Rough figures, taken from calculations and perturbed at random

| formula | case | theory | remark | transition level above valence band (-5/-6) [eV] |
|---|---|---|---|---|
| ferroelectric orthorhombic HfO₂ | Ta–N defect pair (Ta_Hf–N_O) | approximate hybrid DFT (HSE06) | some electrons of N_O–Ta_Hf(-5) may be the host's own; N_O–Ta_Hf(-5) may not be converged; some electrons of N_O–Ta_Hf(-6) may be the host's own; N_O–Ta_Hf(-6) may not be converged | 6.17 |